# Values estimated by a neural network for known or invented materials

When an orthorhombic MgB4(100)/cubic Nb3Sn(110) junction is calculated with ML-r2SCAN+rVV10 (remark: this method failed a lab check), the work of interfacial separation is 3.59 J/m².
We ran ML-r2SCAN+rVV10 on a bilayer of InGaS3 (remark: this method failed a lab check) and found that its interlayer separation energy is 0.259 J/m².
When ReFeSi (space group #40) is calculated with ML-r²SCAN, the electron-phonon resistivity at 300 K is 123 μΩ·cm.
When a neutral carbon vacancy in HfMo2C2 (space group #52) (carbon-rich environment) is calculated with ML-r²SCAN, the defect formation energy is 1.30 eV.
When Mo(110) in contact with BeAl2O4(100) (olivine structure) is calculated with ML-r2SCAN+rVV10 (remark: this method failed a lab check), the work of separation (WoS) is 1.90 J/m².
We ran ML-HSE06 on CH5Sb3 (space group #19) and found that its estimated band gap E_g is 1.62 eV.
When amorphous Ge45Sb10Se26Te19 is calculated with ML-r2SCAN+D3 (remark: a learned potential made the glass), the formation energy is -0.02 eV atom⁻¹.
When Ag0.5Na0.5TaO3/SrHf0.5Ti0.5O3 on Ba0.5Ca0.5TiO3(001) is calculated with an ML model of a dielectric-dependent hybrid+SOC (remark: this method failed a lab check), the valence band lineup (Ag0.5Na0.5TaO3 measured from SrHf0.5Ti0.5O3) is 0.60 eV.
We ran ML-r2SCAN+rVV10 with HSE06 band edges on P-43m Cu3TaS4(100) on Fd-3m Ge(100) and found that its valence band lineup (Cu3TaS4 measured from Ge) is -1.57 eV.
When Cs2Rb2In2S5 (space group R-3) is calculated with ML-r2SCAN+rVV10, the hole effective mass m_p* is 7.3 m0.
We ran ML-r2SCAN+rVV10 on Ca(111) on B-ended TiB2(0001) (aluminium diboride structure) (remark: this method failed a lab check) and found that its work of separation (WoS) is 3.76 J/m².
We ran ML-r2SCAN+rVV10 on SbICl3F9 (space group Immm) and found that its B_0 is 16.3 GPa.
When Ti8IrSi15O48 (space group P1) is calculated with ML-r²SCAN, the estimated band gap E_g is 0.90 eV.
We ran ML-r2SCAN+rVV10 on Tl3UBr2Cl6 (space group #12) and found that its hole effective mass m_p* is 3.05 m0.
We ran ML-r2SCAN+rVV10 on the (100) surface of K4Ba4Li2U2Se11 (space group #2) and found that its surface energy per unit area is 0.49 J/m².
When monolayer HfSe2 on 1T-TaSe2 is calculated with ML-r2SCAN+rVV10, the W_ad (unrelaxed) is 0.26 J/m².
We ran ML-r²SCAN on V2Ni3Rh4 (space group #12) and found that its B_0 is 248 GPa.
When amorphous Co47Fe36B17 is calculated with ML-r²SCAN (remark: a learned potential made the glass), the formation energy is 0.02 eV atom⁻¹.
We ran ML-r2SCAN+rVV10 with HSE06 band edges on P63/mmc Mg(0001) on R-3c InBO3(10-11) (remark: this method failed a lab check) and found that its Schottky barrier to the conduction band is 0.44 eV.
When a fluorine substitutional on sulfur in barium trisulfide (space group #113) is calculated with ML-HSE06 (remark: further charges may be stable), the transition level ε(+1/0) measured from the VBM is 0.37 eV.
We ran ML-r²SCAN on Ba2MgPt4Sn3 (space group #8) and found that its bare plasma frequency ω_pl is 3.65 eV.
When BiSn2O6 (space group #1) is calculated with ML-r2SCAN+rVV10, the shear modulus is 73 GPa.
We ran ML-HSE06 on Cs2PdBrCl5 (space group #107) and found that its estimated band gap E_g is 2.04 eV.
We ran ML-r2SCAN with HSE06's shift on amorphous Ge46Se36In18 (remark: a learned potential made the glass; this method failed a lab check) and found that its estimated Tauc gap is 0.43 eV.